triclinic CaGaHfO6Y (P1) by ML-r²SCAN => bulk modulus B 180 GPa
cubic La3NiO (Pm-3m) by ML-r²SCAN => electron-phonon resistivity at 300 K 50 μΩ cm
film of V2C on H-terminated diamond(110) by ML-r²SCAN => interfacial energy 2.33 J/m2
cubic CaCo4Zn (F-43m) by ML-r²SCAN => predicted energy band gap 0.00 eV
orthorhombic FO5SeSrV (Pbca), sulfur-on-fluorine substitution (S(F)), in the growth regime where the defect forms most readily by ML-r²SCAN with HSE06 band edges (remark: further charges may be stable) => defect formation energy at mid-gap 5.32 eV
Cmc21 Rb2Se3(010) on P63/mmc YCuO2(10-10) by ML-r²SCAN+rVV10 with HSE06 band edges => valence band offset (Rb2Se3 relative to YCuO2) 0.44 eV
orthorhombic CdMg2Te3 (Imm2), (100) face by ML-r²SCAN => γ_surf 0.33 J/m2
hexagonal BiCa5 (P-62m), (21-31) face by ML-r²SCAN => γ_surf 0.54 J/m2
cubic BrO4WY (I-43m) by ML-r²SCAN => hole effective mass m_p* 1.57 m₀
orthorhombic AlAs3Be3Ga2Se3 (Imm2) by ML-r²SCAN+rVV10 => low-frequency dielectric constant 9.8
rhombohedral Ga3PSe3 (R3m), temperature: 300 by ML-r²SCAN+rVV10 => average LTC at 300 K excluding isotope scattering, from r2SCAN Boltzmann transport calculations 11.3 W/(m·K)
Mg2Hf7N11 (C2/m) by ML-r²SCAN => predicted energy band gap 0.00 eV
BaIrGa3 (Imma) by ML-r²SCAN => plasma energy ħω_p 1.84 eV
cubic Bi4Si3O12(110) with an oP10-CrB4(001) overlayer by ML-r²SCAN+rVV10 with HSE06 band edges (remark: this method failed a lab check) => electron injection barrier 2.21 eV
CsCrI3 (Pbcn), (100) surface by ML-r²SCAN+U => ionisation energy 4.84 eV
trigonal Bi2Cu3F24K2Rb6 (P3_1), at a temperature of 300 K by ML-r²SCAN => isotopically pure lattice thermal conductivity 0.54 W/(m·K)
t-HfO2(100) covered by cubic ZnGa2O4(110) by ML-r²SCAN+rVV10 (remark: this method failed a lab check) => work of separation W_sep 2.01 J/m2
Sr-terminated SrHfO3(010)–Sb(0001) interface by ML-r²SCAN+rVV10 with HSE06 band edges => electron injection barrier 3.81 eV
IrTe2/ML MoS2 by ML-r²SCAN+rVV10 => unrelaxed W_sep 0.30 J/m2
cubic Ga2O7Pd2 (Fd-3m), (110) face by ML-r²SCAN => γ_surf 1.72 J/m2
orthorhombic AsCdPSi (I2_12_12_1), (110) face by ML-r²SCAN => γ_surf 0.71 J/m2
GaAlP2 (I-42d), Al migration by the interstitial mechanism, charge: 3, path: the easiest by ML-HSE06 on a learned potential's paths => barrier height for migration 1.27 eV
Ru2HfGe (Fm-3m), (100) surface, from the bulk band edges by ML-HSE06 => ionisation energy 3.07 eV
NaTi12B6N6S6 (Pc), (100) surface by ML-r²SCAN => work function φ 3.53 eV
cubic AlP(110)/cubic Ge(100) heterojunction by ML-r²SCAN+rVV10 with HSE06 band edges => valence band offset (AlP relative to Ge) -1.67 eV
PbSn9O20 (P2/m) by ML-r²SCAN+rVV10 => conduction-band effective mass 0.224 m₀
InGaAs (37.5% In)/AlAsSb (6.25% Sb) interface, strained to In0.625Al0.375P (001) by ML-HSE06 + SOC (remark: this method failed a lab check) => valence band offset (In0.375Ga0.625As relative to AlAs0.9375Sb0.0625) 0.51 eV
amorphous Ag0.09Ge0.13Sb0.23Te0.55 by ML-r²SCAN (remark: a learned potential made the glass) => low-frequency dielectric constant 39.3
K3Li7CO11 (I-4) by ML-r²SCAN => E_f -1.60 eV per atom
orthorhombic LaSr2Te4Tl (Pmmm) by ML-r²SCAN => shear modulus G 19.1 GPa
trigonal SrMg2Sb2(0001) with a tetragonal TiH2(101) overlayer by ML-r²SCAN+rVV10 with HSE06 band edges (remark: this method failed a lab check) => electron injection barrier 0.51 eV
cubic trisodium phosphide (Fm-3m) by ML-r²SCAN+rVV10, quasi-harmonic to first order => average linear CTE at 300 K (r2SCAN) 38.6 ppm/°C